Rough figures, taken from calculations and perturbed at random.

Approximate DFT (r2SCAN) puts the lowest energy found at a separation of 4.09 Å relative to the nearest-neighbor pair (charge state -1) for C at the O position neighboring Ta at the Hf position in ordered Hf0.5Zr0.5O2 (Pc, #7, alloy in an ordered configuration) at 0.87 eV.
We report the approximate DFT (r2SCAN) lowest energy found at a separation of 3.23 Å relative to the nearest-neighbor pair (charge state 0) for Be at the Ga position neighboring O at the N position in GaN (gallium nitride) as about 0.2 eV.
For O at the S position neighboring Re at the Mo position in molybdenite (molybdenum disulfide) (P6_3/mmc, #194), the approximate DFT (r2SCAN) lowest energy found at a separation of 4.61 Å relative to the nearest-neighbor pair (charge state +1) is about -0.41 eV.
We report the approximate DFT (r2SCAN) lowest energy found at a separation of 4.21 Å relative to the nearest-neighbor pair (charge state -2) for N at the O position neighboring N at the O position in MgO (magnesium oxide) as -0.01 eV.
System: C at the N position neighboring Ge at the Ga position in GaN (gallium nitride); functional: approximate DFT (r2SCAN); lowest energy found at a separation of 3.74 Å relative to the nearest-neighbor pair (charge state 0): about 0.73 eV.
